elemental gallium (Ga) (space group P6$_{3}$/mmc), tin dissolved at low concentration; ML-r²SCAN; ΔH$_{sol}$ (elemental solute reference) 0.7 eV
glassy Y$_{0.59}$Ge$_{0.24}$In$_{0.17}$O$_{1.62}$; ML-r2SCAN+rVV10 (remark: a learned potential made the glass); ΔE$_{f}$ -3.0 eV/atom
aluminium monoselenide (AlSe) (space group P6$_{3}$/mmc), P incorporated on the Se sublattice (P$_{\mathrm{Se}}$); ML-r2SCAN+rVV10 with HSE06 band edges (remark: further charges may be stable); acceptor ionization energy (-/0) 0.4 eV
MoO$_{8}$P$_{2}$ (20$\bar{1}$) (space group C2/m); ML-r²SCAN; ionisation energy 8.4 eV
PdCuCs$_{2}$I$_{5}$ (112) (space group P4/mmm); ML-r²SCAN; ionisation energy 5.1 eV
Mg2VCo2Ag4F18 (space group P-1); ML-r2SCAN+U; effective mass of holes 10 mₑ
ScNiCu6 (space group Fm-3m); ML-r²SCAN; ω$_{p}$ 4.8 eV
BaTiO$_{3}$ (11$\bar{2}$0) (R3m) on top of SrF$_{2}$ (111) (Fm$\bar{3}$m); ML-r2SCAN+rVV10 with HSE06 band edges; valence band discontinuity ΔE$_{v}$ (positive if higher in BaTiO$_{3}$) 2.9 eV